Zr15OsO32 (P1) / ML-DFT (r2SCAN) / modulus of rigidity 93 GPa
Be3ZnGa4As4Se4(201) surface (P222_1) / ML-r2SCAN+rVV10 / E_surf 0.78 J m-2
Li4Pr3Ge4 (Immm), Ge and Pr on each other's sites, charge: 0 / ML-DFT (r2SCAN) / formation energy of a close antisite pair 4.18 eV
ThNBr (P4/nmm), lanthanum incorporated on the thorium sublattice, at the allowed chemical potentials that minimize its formation energy / ML-r2SCAN+rVV10 with HSE06 band edges (remark: further charges may be stable) / formation energy ΔEf with the Fermi level at the center of the bandgap 0.35 eV
K2Fe2SnGeO8(001) surface (Pnma) / ML-r2SCAN+U / ionization energy 5.31 eV
a-SiO2/(Nb,Ge)Ox/a-HfO2 (Nb:Ge = 50:50 in the interlayer) / ML-DFT (r2SCAN) (remark: a learned potential made the glass; this method failed a lab check; the HfO2 is largely crystalline) / Vth shift -0.146 V
CoCu2Ge4 (C2/m) / ML-DFT (r2SCAN) / E_f 0.07 eV/atom
Tm3Cr5Co3Si6 (P3c1), (01-11) surface / ML-DFT (r2SCAN) / electron work function 3.80 eV
TiRh2Tl (Fm-3m) / ML-DFT (r2SCAN) / bulk elastic modulus 184 GPa
Rb5Ge2SbS6 (P-1) / ML-DFT (r2SCAN) / estimated E_gap 2.27 eV
interface of β-Ga1.75Al0.25O3 with β-Ga2O3 grown on β-Al1.5In0.5O3(001) / an ML model of a dielectric-dependent hybrid + SOC (remark: this method failed a lab check) / barrier height for holes going from β-Al0.25Ga1.75O3 to β-Ga2O3 0.00 eV
HfRh5Al2 (I4/mmm), (116) surface / ML-DFT (r2SCAN) / electron work function 4.63 eV
Ag2ThHgSe3S(22-1) surface (Cm) / ML-r2SCAN+rVV10 / E_surf 0.53 J m-2
YbAuSb (P63mc) / ML-hybrid DFT (HSE06) / estimated E_gap 0.00 eV
Y2MgSe4 spinel, aluminum incorporated on the magnesium sublattice / ML-hybrid DFT (HSE06) (remark: further charges may be stable) / (0/+1) defect level above the top of the valence band 2.17 eV
amorphous Cr oxynitride with 6% N / ML-DFT (r2SCAN) (remark: a learned potential made the glass) / static relative permittivity 11.6